formula, method, remark, formation energy [eV/atom]
a-Ti0.8Al0.14Bi0.06O1.9, ML-r2SCAN+rVV10, a learned potential made the glass, -3.20
amorphous Sc90Ti10 oxide, ML-r2SCAN+rVV10, a learned potential made the glass, -3.75
amorphous C55Co22B23 at 3.125 g/cm³, ML-r2SCAN+rVV10, a learned potential made the glass, 0.45
a-Sb0.16Te0.5S0.34, ML-r2SCAN+rVV10, a learned potential made the glass, 0.02
a-Ta0.72Ga0.19La0.09O2.22, ML-r2SCAN+rVV10, a learned potential made the glass, -2.94
a-Se0.55S0.45, ML-r2SCAN+rVV10, a learned potential made the glass, 0.10
a-Zr0.4As0.21Sb0.15Se0.24, ML-r2SCAN+rVV10, a learned potential made the glass, -0.88
amorphous As11Ge73Te16, ML-r2SCAN+rVV10, a learned potential made the glass, 0.16
amorphous Y28Si24Hf24Zr24 oxide, ML-r2SCAN+rVV10, a learned potential made the glass, -3.57
amorphous Ti58Co28Ta14 oxide, ML-r2SCAN+rVV10, a learned potential made the glass, -2.94
a-Bi0.47B0.27P0.26O1.76, ML-r2SCAN+rVV10, a learned potential made the glass, -1.97
a-Si0.67Mg0.14La0.12K0.07O1.7, ML-r2SCAN+rVV10, a learned potential made the glass, -3.07
a-Al0.39B0.44N0.17 (density 2.968 g/cm³), ML-r2SCAN+rVV10, a learned potential made the glass, -0.25
amorphous Ge29Te37S24Se10, ML-r2SCAN+rVV10, a learned potential made the glass, -0.09
amorphous Ge22Se60Te18, ML-r2SCAN+rVV10, a learned potential made the glass, -0.10
a-Ta0.25Si0.1B0.25P0.4, ML-DFT (r2SCAN), a learned potential made the glass, -0.21